Machine-learning estimates, not calculations

ML-predicted r2SCAN+rVV10 predicts that LiAlSi(100) (F-43m) with a ZrSi(010) (Cmcm) overlayer (remark: this method failed a lab check: work of separation) has a work of separation of 2.24 J/m².

ML-predicted r2SCAN+rVV10 gives Pm-3m ThRh3(110) on I-42d SiO2(100) (remark: this method failed a lab check: work of separation) a work of separation of 2.7 J/m².

ML-predicted r2SCAN+rVV10 predicts that ThNi2(0001) (P6/mmm) with a PdGe(111) (Pnma) overlayer has a work of separation of 3.62 J/m².

ML-predicted r2SCAN+rVV10 predicts that I4/mmm TaNi2(001) on Fm-3m Al(110) has a work of separation of 3.93 J/m².

ML-predicted r2SCAN+rVV10 predicts that P63/mcm Y5Ge3(0001) on Pm-3m Ni3Ge(111) has a work of separation of 2.77 J/m².

ML-predicted r2SCAN+rVV10 predicts that Ag(111) on IrO2(101) (remark: this method has passed no lab check, and failed one on pairs that react) has a work of separation of 1.48 J/m².

ML-predicted r2SCAN+rVV10 predicts that TmN(100) (Fm-3m) with a Bi2MgO6(110) (P42/mnm) overlayer has a work of separation of 2.94 J/m².

ML-predicted r2SCAN+rVV10 gives Si(111) (Fd-3m) with an YNi2(111) (Fd-3m) overlayer (remark: this method failed a lab check: work of separation) a work of separation of 3.31 J/m².